Surrogate-model predictions

{"compound": "4H-SiC", "space_group": "P63mc", "system": "Pd–vacancy complex (Pd_C–V_Si)", "method": "surrogate HSE06 hybrid DFT", "binding energy (positive if they attract) (between neutral defects) [eV]": 5.64}
{"compound": "zinc-blende GaAs", "space_group": "F-43m", "system": "C–F complex (C_As–F_i)", "method": "ML-estimated HSE06 hybrid DFT", "binding energy (positive if they attract) (between neutral defects) [eV]": 1.14}